Machine-learning estimates, not calculations

Si (Fd-3m), interstitial Ti diffusion, diamond-cubic, q = -1; ML-r2SCAN meta-GGA; migration barrier 1.64 eV
beta-Ga2O3, complex formed by Ga-site Na and Ga-site Li; ML-HSE06 hybrid DFT (remark: shallow levels aren't counted); charge-state transition level (0/−) referenced to the VBM 1.61 eV